β-In0.25Ga1.75O3/β-Al1.5In0.5O3 on β-In0.5Ga1.5O3(010) was studied in an ML model of a dielectric-dependent hybrid + spin-orbit coupling (remark: this method failed a lab check), where its electron barrier from the first layer into the second equals 1.03 eV.

monoclinic ScCu2VSm2Ge4 in C2 was studied in ML-r2SCAN meta-GGA, where its bulk modulus equals 98 GPa.

Within ML-r2SCAN+rVV10 with HSE06 band edges, a tetragonal TiAl3(112)/orthorhombic Sb2S3(100) Schottky contact (remark: this method failed a lab check) is found to have an electron barrier of 0.65 eV.

Within ML-r2SCAN with hybrid band edges, the amorphous La2Zn2O5/1L MoS2 heterojunction (remark: a learned potential made the glass; this method failed a lab check) is found to have an electron barrier of 2.67 eV.

a rhombohedral AlF3(10-14)/β-KBiS2(10-14) junction was studied in ML-r2SCAN+rVV10 with HSE06 band edges, where its valence offset (film less substrate) equals -5.98 eV.

Within ML-r2SCAN+rVV10 with HSE06 band edges, a tin dopant on a bismuth site (Sn_Bi) in cubic Bi4Au3Sm3 in I-43d (in the growth limit that most favours this defect) (remark: further charges may be stable) is found to have a formation energy with Fermi level in mid gap of 0.22 eV.

A phosphorus dopant on a nitrogen site (P_N) in triclinic CrSr2N3 in P-1 was studied in ML-r2SCAN with HSE06 band edges (remark: further charges may be stable), where its transition level above valence band (0/-1) equals 1.68 eV.

Within ML-r2SCAN+U, a neutral vacancy on the oxygen sublattice (V_O) in orthorhombic Mn2SiO3(OH)2·H2O in Pca21 (O-rich) is found to have a formation energy of 4.21 eV.

Within ML-r2SCAN+rVV10, monoclinic SbPO4 (001) in P21/m (from the bulk band edges) is found to have an ionization potential of 6.53 eV.

orthorhombic RuSe2 (021) in Pnnm was studied in ML-r2SCAN meta-GGA, where its ionization potential equals 5.00 eV.

Within ML-r2SCAN+rVV10 with HSE06 band edges, TiN(001)/B2O3(01−11) (trigonal boria type) is found to have an electron barrier of 1.88 eV.

triclinic C12H9Ag3As2N2O12 in P-1 was studied in ML-HSE06 hybrid DFT, where its estimated band gap equals 2.89 eV.

Within ML-r2SCAN+rVV10, amorphous Al33.3Sr8.3O58.3 (remark: a learned potential made the glass) is found to have a density of 3.36 g/cm³.

Within ML-r2SCAN meta-GGA, a Sc3CoC4 contact to CdS(0001) is found to have an interface energy of -1.75 J/m².

Within ML-r2SCAN+rVV10, monoclinic Ga4Al2Ti3Li3S15 in Cm is found to have a formation energy of -1.27 eV/atom.

Within ML-r2SCAN with hybrid band edges, the amorphous Si0.7Ti0.3O1.22N0.52/Si heterojunction (remark: a learned potential made the glass; this method failed a lab check) is found to have an electron barrier of 0.99 eV.